Surrogate-model predictions

formula & theory & remark & W$_{sep}$ [J/m²] \\
\hline
tetragonal Sr$_3$Ti$_2$O$_7$(001) deposited on trigonal thulium oxysulfide (0001) & ML-predicted r2SCAN+rVV10 & - & 0.84 \\
TiAl-terminated Ti$_3$AlN(001)–cobalt aluminide (110) interface & ML-predicted r2SCAN+rVV10 & this method has passed no lab check, and failed one on pairs that react & 3.47 \\
cubic ZrMo$_2$(110) deposited on hexagonal vanadium aluminum carbide (0001) & ML-predicted r2SCAN+rVV10 & - & 4.54 \\
cubic YbHg(111) deposited on cubic perovskite rubidium calcium fluoride (110) & ML-predicted r2SCAN+rVV10 & this method failed a lab check: work of separation & 0.93 \\
fcc copper(111) deposited on orthorhombic germanium difluoride (101) & ML-predicted r2SCAN+rVV10 & this method failed a lab check: work of separation & 0.79 \\
Fd-3m YIr2(111) on Fm-3m Rh2P(111) & ML-predicted r2SCAN+rVV10 & - & 3.09 \\
orthorhombic AuSn$_4$(001) deposited on cubic Co$_2$MnSi(111) & ML-predicted r2SCAN+rVV10 & - & 3.14 \\
trigonal Ti$_3$O(0001) deposited on cubic lithium sulfide (111) & ML-predicted r2SCAN+rVV10 & this method failed a lab check: work of separation & 1.02 \\
cubic ScPt$_3$(111) deposited on tetragonal Hf$_3$Si$_2$(110) & ML-predicted r2SCAN+rVV10 & - & 4.63 \\
Cmcm ZrSi(001) on I4/mmm In(110) & ML-predicted r2SCAN+rVV10 & - & 1.61 \\
Fm-3m YSb(100) on Cmcm BaPd(111) & ML-predicted r2SCAN+rVV10 & - & 1.1 \\
tetragonal NbRu(101) deposited on hexagonal tungsten carbide (10$\bar{1}$1) & ML-predicted r2SCAN+rVV10 & - & 4.81 \\
orthorhombic iridium monosilicide (101) deposited on cubic LaCd(111) & ML-predicted r2SCAN+rVV10 & - & 2.76 \\
Ir(111) on MgTiO3(0001) (ilmenite structure) & ML-predicted r2SCAN+rVV10 & this method failed a lab check: a work of adhesion's change between two substrates & 0.99 \\
face-centered cubic rhodium(100) deposited on hexagonal SrAg$_5$(10$\bar{1}$0) & ML-predicted r2SCAN+rVV10 & - & 2.75 \\
Pnma BaCO3(001) on I-42d CuGaS2(103) & ML-predicted r2SCAN+rVV10 & - & 0.36 \\
tetragonal calcium hydride iodide (001) deposited on trigonal lanthanum oxyselenide (01$\bar{1}$1) & ML-predicted r2SCAN+rVV10 & - & 0.3 \\
magnesium gallate (001)–hafnium(0001) interface & ML-predicted r2SCAN+rVV10 & this method failed a lab check: a work of adhesion's change between two substrates & 2.28 \\
La(001) on Ti2N(110) (anti-rutile structure) & ML-predicted r2SCAN+rVV10 & this method has passed no lab check, and failed one on pairs that react & 2.47 \\
Pnnm FeP2(010) on Pcca BiGaO3(001) & ML-predicted r2SCAN+rVV10 & - & 1.48 \\
zirconium monosilicide (210)–platinum(001) interface & ML-predicted r2SCAN+rVV10 & this method has passed no lab check, and failed one on pairs that react & 4.53 \\
trigonal platinum diselenide (0001) deposited on tetragonal niobium arsenide (001) & ML-predicted r2SCAN+rVV10 & - & 2.29 \\
cubic lithium iodide (110) deposited on cubic magnesium ditelluride (110) & ML-predicted r2SCAN+rVV10 & - & 0.41 \\
tetragonal titanium diantimonide (101) deposited on α-Al(111) & ML-predicted r2SCAN+rVV10 & - & 1.53 \\
Fm-3m TaN(100) on P6/mmm LaGa2(10-11) & ML-predicted r2SCAN+rVV10 & - & 1.73 \\
Zn(0001) on Sr-ended SrMoO3(001) (cubic perovskite structure) & ML-predicted r2SCAN+rVV10 & this method has passed no lab check, and failed one on pairs that react & 0.97 \\
calcium carbonate (10$\bar{1}$4)–hafnium(0001) interface & ML-predicted r2SCAN+rVV10 & this method failed a lab check: a work of adhesion's change between two substrates & 1.03 \\
rhombohedral sodium yttrium sulfide (0001) deposited on cubic silicon(111) & ML-predicted r2SCAN+rVV10 & - & 0.54 \\
tetragonal Nb$_4$O$_5$(100) deposited on cubic silver hexafluoroantimonate (110) & ML-predicted r2SCAN+rVV10 & this method failed a lab check: work of separation & 3.86 \\
α-W(100) deposited on B2 YbIn(100) & ML-predicted r2SCAN+rVV10 & - & 3.43 \\
P4/mmm NbIr(101) on P6422 TaSi2(0001) & ML-predicted r2SCAN+rVV10 & - & 4.88 \\
monoclinic Ni$_3$Sn$_4$(20$\bar{1}$) deposited on CsCl-type TiRe(110) & ML-predicted r2SCAN+rVV10 & - & 3.5 \\